A fitted model's guesses for known or invented materials (not calculations).

When a (13-1)-oriented surface of AuTl15I48 [Cm] is calculated with ML-r2SCAN+rVV10, the surface energy is 0.17 J/m^2.

We ran ML-r2SCAN meta-GGA on LiHF2 [R-3m] and found that its G-modulus is 23.4 GPa.

We ran ML-r2SCAN+rVV10 on the SiTe2 bilayer (remark: this method failed a lab check) and found that its ideal work of separation is 0.296 J/m^2.

When TbTlO3 [P63cm] is calculated with ML-r2SCAN meta-GGA, the low-frequency dielectric constant is 15.0.

When a largely disordered Ta3Be electrode on a-ZrO2, with 2 O/nm² at the interface is calculated with ML-r2SCAN meta-GGA (remark: a learned potential made the glass; this method failed a lab check), the eWF is 3.74 eV.

We ran ML-r2SCAN meta-GGA on a neutral O vacancy in SeSiO3 [Pbca] (O-rich) and found that its ΔEf is 3.11 eV.

We ran ML-r2SCAN+rVV10 on P213 PtAl(100) on Cc Cu2GeS3(010) (remark: this method failed a lab check) and found that its work of separation W_sep is 1.36 J/m^2.

When Sr2MgSi2O7 [R3m] is calculated with ML-GW (G₀W₀@r2SCAN), the estimated band gap is 7.37 eV.

When Fm-3m PbF2(110) on Pnma SrZrO3(010) is calculated with ML-r2SCAN+rVV10 with HSE06 band edges, the valence band step from SrZrO3 to PbF2 is -0.40 eV.

When InAs0.9375Sb0.0625/Cd0.875Mg0.125S0.4375Se0.5625 grown on GaSb(110) is calculated with ML-HSE06 with spin–orbit coupling (remark: this method failed a lab check), the valence band step from Cd0.875Mg0.125S0.4375Se0.5625 to InAs0.9375Sb0.0625 is 1.15 eV.

When Pb3Bi on amorphous HfO2 is calculated with ML-r2SCAN meta-GGA (remark: a learned potential made the glass; this method failed a lab check), the eWF is 4.16 eV.

When the (116) surface of TiPtSn [I4mm] is calculated with ML-r2SCAN meta-GGA, the vacuum work function is 4.28 eV.